## V2MgO6 (C2/m), F-on-O substitution
ML-HSE06 results
remark: further charges may be stable
(1+/0) donor level above the valence band: 2.2 eV

## Na2O (Pn-3m), Sr-on-Na substitution
ML-HSE06 results
remark: further charges may be stable
(1+/0) donor level above the valence band: 3.0 eV

## Ca4SrSb8 (C2/m), vacancy on the Sb sublattice
ML-DD-RSH-CAM results
remark: further charges may be stable
(1+/0) donor level above the valence band: 0.8 eV

## NbCuS3 (Pnma), W-on-Nb substitution
ML-HSE06 results
remark: further charges may be stable
(1+/0) donor level above the valence band: 0.6 eV